amorphous SiO2/HfO2 interface modified by an oxide layer of 75 at.% P and 25 at.% Ca on a cation basis by ML-r²SCAN (remark: a learned potential made the glass; this method failed a lab check; the HfO2 is largely crystalline) → Vt shift -0.546 V
a-SiO2/(In,Mg)Ox/a-HfO2 (interlayer with In:Mg = 50:50 and 10.9×10¹⁴ cations cm⁻²) by ML-r²SCAN (remark: a learned potential made the glass; this method failed a lab check; the HfO2 is largely crystalline) → Vt shift -0.270 V
amorphous SiO2/HfO2 interface modified by an oxide layer of 75 at.% Ta and 25 at.% In on a cation basis by ML-r²SCAN (remark: a learned potential made the glass; this method failed a lab check; the HfO2 is largely crystalline) → Vt shift -0.159 V
a-SiO2/(Gd,Sr)Ox/a-HfO2 (interlayer with Gd:Sr = 50:50 and 10.9×10¹⁴ cations cm⁻²) by ML-r²SCAN (remark: a learned potential made the glass; this method failed a lab check; the HfO2 is largely crystalline) → Vt shift -0.859 V
amorphous SiO2/HfO2 interface modified by an oxide layer of 75 at.% Ca and 25 at.% P on a cation basis by ML-r²SCAN (remark: a learned potential made the glass; this method failed a lab check; the HfO2 is largely crystalline) → Vt shift -0.708 V
amorphous SiO2/HfO2 with an oxide layer of 75% Sr and 25% P by ML-r²SCAN (remark: a learned potential made the glass; this method failed a lab check; the HfO2 is largely crystalline) → Vt shift -0.944 V
amorphous SiO2/HfO2 with an oxide layer of 75% Ho and 25% Ca by ML-r²SCAN (remark: a learned potential made the glass; this method failed a lab check; the HfO2 is largely crystalline) → Vt shift -0.503 V
amorphous SiO2/HfO2 interface modified by an oxide layer of 50 at.% Te and 50 at.% Sn on a cation basis by ML-r²SCAN (remark: a learned potential made the glass; this method failed a lab check; the HfO2 is largely crystalline) → Vt shift -0.423 V
amorphous SiO2/HfO2 interface modified by an oxide layer of 75 at.% Dy and 25 at.% W on a cation basis by ML-r²SCAN (remark: a learned potential made the glass; this method failed a lab check; the HfO2 is largely crystalline) → Vt shift -0.265 V
amorphous SiO2/HfO2 interface modified by an oxide layer of 50 at.% Ca and 50 at.% Yb on a cation basis by ML-r²SCAN (remark: a learned potential made the glass; this method failed a lab check; the HfO2 is largely crystalline) → Vt shift -0.602 V
amorphous SiO2/HfO2 interface modified by an oxide layer of 75 at.% Sc and 25 at.% Ti on a cation basis by ML-r²SCAN (remark: a learned potential made the glass; this method failed a lab check; the HfO2 is largely crystalline) → Vt shift -0.080 V
amorphous SiO2/HfO2 interface modified by an oxide layer of 75 at.% Lu and 25 at.% Ca on a cation basis by ML-r²SCAN (remark: a learned potential made the glass; this method failed a lab check; the HfO2 is largely crystalline) → Vt shift -0.420 V
amorphous SiO2/HfO2 interface modified by an oxide layer of 50 at.% Ce and 50 at.% Dy on a cation basis by ML-r²SCAN (remark: a learned potential made the glass; this method failed a lab check; the HfO2 is largely crystalline) → Vt shift -0.445 V
amorphous SiO2/HfO2 interface modified by an oxide layer of 75 at.% La and 25 at.% Ti on a cation basis by ML-r²SCAN (remark: a learned potential made the glass; this method failed a lab check; the HfO2 is largely crystalline) → Vt shift -0.496 V
a-SiO2/(Ca,Li)Ox/a-HfO2 (interlayer with Ca:Li = 50:50 and 3.6×10¹⁴ cations cm⁻²) by ML-r²SCAN (remark: a learned potential made the glass; this method failed a lab check; the HfO2 is largely crystalline) → Vt shift -0.865 V
amorphous SiO2/HfO2 interface modified by an oxide layer of 75 at.% B and 25 at.% Pr on a cation basis by ML-r²SCAN (remark: a learned potential made the glass; this method failed a lab check; the HfO2 is largely crystalline) → Vt shift -0.330 V